Q: What does ML-r2SCAN+U give for Se(PO4)F (C2/m)?
A: The hole mass is 2.9 mₑ.

Q: What does ML-DFT-r2SCAN give for the (001) facet of iron copper germanide Fe₂CuGe₂ (Pmma, #51)?
A: The vacuum work function is 4.7 eV.

Task: estimate the ML-DFT-r2SCAN result for the barium copper oxide Ba₃CuO₄ (Cmce, #64).
Answer: hole mass 1.6 mₑ

Task: estimate the ML-RPBE result for the (110) surface of ScRu2Si (Cmcm).
Answer: energy of hydrogen adsorption with the revised Perdew–Burke–Ernzerhof (RPBE) functional -0.7 eV

Task: estimate the ML-DFT-r2SCAN result for a dilute Hf solute in Pt (Fm-3m).
Answer: enthalpy of solution from the pure element -4.5 eV

Task: estimate the ML-DFT-HSE06 result for the (10-12) surface of CaCd2Sb2 (P-3m1) (from the bulk band edges).
Answer: VBM depth below vacuum 4.2 eV

Task: estimate the ML-r2SCAN+rVV10 result for amorphous Ga50As10Se40 (remark: a learned potential made the glass).
Answer: density ρ 5.0 g/cm³

Q: What does ML-r2SCAN+rVV10 with HSE06 band edges give for a SnO₂ (110)/TbN (100) stack (remark: 4f levels left out)?
A: The band offset VBM(SnO₂) − VBM(TbN) is -3.1 eV.

Task: estimate the ML-r2SCAN+rVV10 result for ThP (100) deposited on MgSe₂ (100) (remark: this method failed a lab check).
Answer: work per unit area to separate the interface into two free surfaces 1.5 J/m²

Task: estimate the ML-r2SCAN+rVV10 result for the Rb₃Ag₂GaSeS₃ (001) surface (P2₁/c, #14).
Answer: VBM depth below vacuum 4.1 eV

Task: estimate the ML-DFT-r2SCAN result for ZrO₂ with a crystalline Ti₃AlN₄ overlayer (remark: a learned potential made the glass; this method failed a lab check).
Answer: eWF 3.6 eV

Q: What does ML-r2SCAN+rVV10 with HSE06 band edges give for Co (0001) on an Al₂SiO₅ (101) substrate?
A: The electron Schottky barrier is 2.9 eV.